Surrogate-model predictions

According to ML-HSE06, Ge occupying one La site next to the W-on-La substitution in A-La2O3 (remark: shallow levels aren't counted) has a position of the -4/-6 level above the VBM of 5.18 eV. At the ML-predicted HSE06 level, the nearest-neighbour pair of Y on the Zr sublattice and Sc substituting for Zr in Hf0.5Zr0.5O2 in hafnia's polar orthorhombic form, with Hf and Zr in alternate (001) planes (remark: shallow levels aren't counted) shows a thermodynamic charge transition level (0/-2) from the valence band of 1.18 eV. According to surrogate HSE06, a complex of As in place of one Ga atom and Sn replacing a Ga atom in zinc-blende GaAs (F-43m) has a binding energy (positive if they attract) (between neutral defects) of 0.11 eV. At the ML-estimated r2SCAN level, mobile interstitial Fe with charge +3 in 4H-SiC shows a migration energy of 2.81 eV. According to surrogate HSE06, Ti on Zr's site next to Ti on Zr's site in baddeleyite (ZrO2) (remark: shallow levels aren't counted) has a transition level above valence band (+1/0) of 0.45 eV. According to ML-predicted HSE06, Ca on Hf's site next to Y on Hf's site in HfO2 (Pca21) (remark: shallow levels aren't counted) has a 0/-1 charge-state transition energy above the VBM of 0.89 eV. According to ML-predicted HSE06, the Al_C-Pd_C complex in C (Fd-3m) has a binding energy (positive if they attract) (Al_C(-1) + Pd_C(0) → Al_C–Pd_C(-1)) of 1.01 eV. According to ML-predicted HSE06, the first-neighbour pair formed by a single Ti atom replacing Al and P on the N sublattice in w-AlN has an energy gain upon P_N(0) + Ti_Al(0) → P_N–Ti_Al(0) of 0.39 eV. According to ML-predicted HSE06, tin replacing a cerium atom next to a Zn_Ce substitution in fluorite CeO2 (remark: shallow levels aren't counted) has a (+1/0) level measured from the valence band maximum of 0.71 eV. According to ML-HSE06, an O atom occupying a N site paired with a Na_i interstitial in hexagonal BN has an energy released by the reaction O_N(0) + Na_i(+1) → O_N–Na_i(+1) of 0.33 eV. According to ML-predicted HSE06, Hf at a site normally held by Ga adjacent to Sb substituting for Ga in β-Ga2O3 has a binding energy when E_F lies at the conduction band's bottom of 0.16 eV. According to ML-HSE06, the Ta-on-Al substitution and Si occupying one Al site side by side in θ-Al2O3 has an energy lowering upon pairing, Si_Al(+1) + Ta_Al(+2) → Si_Al–Ta_Al(+3) of -0.83 eV. At the ML-estimated HSE06 level, a single Ga atom replacing Si immediately neighbouring Be occupying one Si site in β-Si3N4 (P63/m) (remark: shallow levels aren't counted) shows a E(-2/-3) − E_VBM of 2.42 eV. According to ML-HSE06, a nearest-neighbor pair of yttrium in place of one scandium atom and potassium substituting for scandium in bixbyite Sc2O3 (remark: shallow levels aren't counted) has a (+2/+1) level measured from the valence band maximum of 0.26 eV.